{"compound": "K2YNb5O15", "space_group": "Cmmm", "method": "ML-r2SCAN+U", "single-crystal elastic constant C66 [GPa]": 77.0}